triclinic CuPdO₃ [P-1, #2] by ML-DFT (r2SCAN) → sum of infrared (IR) band intensities 2422 km/mol
Mn4B6O12S [P21] by ML-DFT (r2SCAN) → sum of infrared (IR) band intensities 22065 km/mol
monoclinic SrLa₃TiBi₃O₁₂ [P2, #3] by ML-DFT (r2SCAN) → sum of infrared (IR) band intensities 24026 km/mol
monoclinic BaSrY₂S₅ [P2₁/m, #11] by ML-r²SCAN and HSE06 → sum of infrared (IR) band intensities 4165 km/mol